Surrogate-model predictions for materials that may not exist (not first-principles results):

Calculations on hexagonal Zr₅Al₃C(0001) deposited on cubic CaO(100) with ML-r²SCAN+rVV10 (remark: this method failed a lab check) yield a work of separation of 1.35 J/m².
With ML-DFT (r2SCAN), we obtain for a (010)-oriented β-Sr₂GeN₂ surface a surface energy of 0.61 J/m².
With ML-DFT (r2SCAN), we obtain for TiCu2Al on AlP(001) an interface energy of 1.01 J/m².
With ML-DFT (r2SCAN), we obtain for Mo5Al22 (space group Fdd2) a plasma frequency of 2.24 eV.
Calculations on CaBe5P4 (space group P-3m1) with ML-DFT (r2SCAN) (remark: without LO-TO splitting) yield a highest zone-center phonon frequency of 576 cm⁻¹.
With ML-hybrid DFT (HSE06), we obtain for the (001) surface of Sr4CoMoO8 (space group P2/m) (from the bulk band edges) an ionization potential of 3.87 eV.
Calculations on BaBPO5 (space group P3121) with ML-DFT (r2SCAN) yield a shear modulus of 48.9 GPa.
With ML-r²SCAN+rVV10, we obtain for amorphous Ge86Zn14 oxide (remark: a learned potential made the glass) a density of 3.92 g/cm³.
Calculations on C₈H₁₂S₂ (space group Cmce, orthorhombic) with ML-r²SCAN+rVV10 yield a mean electron effective mass of 1.80 electron masses.
With ML-r²SCAN+rVV10, we obtain for single-layer WSi₂N₄ supported on Td-MoTe₂ a unrelaxed work of separation of 0.27 J/m².
With ML-DFT (r2SCAN), we obtain for Pt at infinite dilution in Hf (space group P6/mmm, hexagonal) a heat of solution from its element of -1.02 eV.
Calculations on Al1 Co1 S7 Sc3 (space group C2/c, monoclinic) (300 K) with ML-DFT (r2SCAN) yield an isotopically pure lattice thermal conductivity of 2.38 W/(m K).
Calculations on a hexagonal YSF(0001)/orthorhombic AlInN₂(010) [wurtzite (10-10)] stack, coincidence cell 2 with ML-r²SCAN+rVV10 with HSE06 band edges yield a valence offset (film less substrate) of -0.26 eV.
With ML-DFT (r2SCAN), we obtain for SrTa14Ti7Nb14Zn (space group C2221) a plasma frequency of 3.42 eV.
Calculations on a (101̄)-oriented Ba5 Cu1 O6 surface (space group C2/m, monoclinic) (from the bulk band edges) with ML-hybrid DFT (HSE06) yield an ionization potential of 3.76 eV.
Calculations on a (101̄4)-oriented Al6 Ga3 K1 O16 Sn2 surface (space group R3̄m, rhombohedral) with ML-DFT (r2SCAN) yield a surface energy of 1.17 J/m².
Calculations on migration of the barium vacancy in Ba1 Bi4 O12 Ra1 (space group P3̄1m, trigonal) (ion charge: 2, path: the easiest) with ML-r²SCAN on a learned potential's paths yield a migration barrier of 2.45 eV.
With ML-HSE06 + SOC, we obtain for In0.75Ga0.25As/In0.5625Al0.4375P on In0.25Al0.75As(001) (remark: this method failed a lab check) a hole barrier from the first layer into the second of 0.80 eV.
Calculations on YPO₄(100) with an Ir(001) overlayer with ML-r²SCAN+rVV10 (remark: this method failed a lab check) yield a work of separation of 1.02 J/m².
With an ML model of a dielectric-dependent hybrid + SOC, we obtain for the β-Ga₂O₃/β-Sc₀.₅Al₁.₅O₃ heterojunction on β-Ga₂O₃(001) (remark: this method failed a lab check) a hole barrier from the first layer into the second of 0.25 eV.
Calculations on melt-quenched amorphous titanium aluminum magnesium oxide (Al/(Ti+Al+Mg) = 0.3, Mg/(Ti+Al+Mg) = 0.17) with ML-r²SCAN+rVV10 (remark: a learned potential made the glass) yield a Young's modulus of 131 GPa.
With ML-DFT (r2SCAN), we obtain for the (102) surface of LiPdF4 (space group P21/c) (from the bulk band edges) an ionization potential of 8.06 eV.
Calculations on the cubic FeCo(110)/half-Heusler HoNiSb(110) interface with ML-r²SCAN+rVV10 with HSE06 band edges (remark: this method failed a lab check; 4f levels left out) yield an electron barrier of 0.09 eV.
Calculations on Al3 O6 P1 Tm2 (space group R3m, rhombohedral) (temperature: 300) with ML-DFT (r2SCAN) yield a mean lattice thermal conductivity with one isotope of each element at 300 K by the Boltzmann equation in r2SCAN of 9.2 W/(m K).